The (110) surface of Th3Ti6Zn3BiPb [P4/mmm] was studied in ML-r²SCAN+rVV10, where its surface energy equals 1.51 J/m2.

The (11-1) surface of triclinic NbSeSBr2 [#2] was studied in ML-r²SCAN+rVV10, where its surface energy equals 0.23 J/m2.

Within ML-r²SCAN, the (001) surface of orthorhombic TiMo [#59] is found to have a surface energy of 2.36 J/m2.

Within ML-r²SCAN, the (210) surface of monoclinic Sr2InGe [#11] is found to have a surface energy of 0.60 J/m2.

Within ML-r²SCAN+rVV10, the (010) surface of orthorhombic Ag2SbAsS4 [#74] is found to have a surface energy of 0.40 J/m2.

Within ML-r²SCAN, the (01-1) surface of triclinic Hg3Ti2O6 [#2] is found to have a surface energy of 0.42 J/m2.

The (100) surface of LaNiGe3 [I4mm] was studied in ML-r²SCAN, where its surface energy equals 0.91 J/m2.

The (20-21) surface of hexagonal Tb2CeTh7H6O22 [#176] was studied in ML-r²SCAN+rVV10, where its surface energy equals 1.13 J/m2.

The (101) surface of tetragonal BaSr8Al4 [#136] was studied in ML-r²SCAN, where its surface energy equals 0.51 J/m2.

Within ML-r²SCAN+rVV10, the (001) surface of TbPt3Si [P4mm] is found to have a surface energy of 1.81 J/m2.

The (100) surface of tetragonal Ca3ScPt4 [#123] was studied in ML-r²SCAN, where its surface energy equals 1.22 J/m2.

Within ML-r²SCAN+rVV10, the (001) surface of monoclinic SrSiS3 [#14] is found to have a surface energy of 0.47 J/m2.

The (001) surface of orthorhombic MgFeInO4 [#74] was studied in ML-r²SCAN+U, where its surface energy equals 1.33 J/m2.

Within ML-r²SCAN, the (101) surface of tetragonal Fe5Al3 [#140] is found to have a surface energy of 1.91 J/m2.

Within ML-r²SCAN+rVV10, the (5-1-42) surface of Ca3Pb6Te2Se7 [P-31m] is found to have a surface energy of 0.45 J/m2.

The (210) surface of orthorhombic LaTmBi2B2O9 [#62] was studied in ML-r²SCAN, where its surface energy equals 0.72 J/m2.